Output of a DFT surrogate (not calculations).

Task: estimate the ML-r2SCAN+rVV10 result for Al2CaCl8 (I41/acd, No. 142).
Answer: electron density of states mass 0.46 m_e

Task: estimate the ML-DFT (r2SCAN) result for Se3SiZn2 (Cmc21, No. 36).
Answer: electron density of states mass 0.65 m_e

Task: estimate the ML-DFT (r2SCAN) result for Ba3C7Li7N7O11 (R3m, No. 160).
Answer: electron density of states mass 5.3 m_e

Q: What does ML-DFT (r2SCAN) give for EuHf2O6Sr (Cmmm, No. 65)?
A: The electron density of states mass is 0.69 m_e.

Q: What does ML-DFT (r2SCAN) give for ScWO4Cl (P-1)?
A: The electron density of states mass is 2.7 m_e.

Task: estimate the ML-r2SCAN+U result for HO5PU (Cmce, No. 64).
Answer: electron density of states mass 12.0 m_e

Task: estimate the ML-r2SCAN+rVV10 result for BiLa3Se6 (P21/m, No. 11).
Answer: electron density of states mass 2.10 m_e

Q: What does ML-r2SCAN+rVV10 give for H6N2Se4Zn (P21, No. 4)?
A: The electron density of states mass is 1.59 m_e.

Q: What does ML-r2SCAN+rVV10 give for B3InS12Sc4 (C2/m, No. 12)?
A: The electron density of states mass is 1.65 m_e.

Q: What does ML-r2SCAN+rVV10 give for C9H12N4O4S (P-1)?
A: The electron density of states mass is 7.2 m_e.

Task: estimate the ML-DFT (r2SCAN) result for NiTeO4 (Pbcn).
Answer: electron density of states mass 0.37 m_e

Task: estimate the ML-r2SCAN+rVV10 result for LiMnO9P3 (P-6c2, No. 188).
Answer: electron density of states mass 0.57 m_e

Task: estimate the ML-r2SCAN+rVV10 result for Cs2MgSb2Sn (Pmc21, No. 26).
Answer: electron density of states mass 0.81 m_e

Task: estimate the ML-r2SCAN+rVV10 result for Br6Cs2Tc (Fm-3m, No. 225).
Answer: electron density of states mass 2.9 m_e

Task: estimate the ML-r2SCAN+rVV10 result for Cl2SeTa (C2/m, No. 12).
Answer: electron density of states mass 2.54 m_e

Task: estimate the ML-DFT (r2SCAN) result for Be2GeN2O (P21, No. 4).
Answer: electron density of states mass 0.42 m_e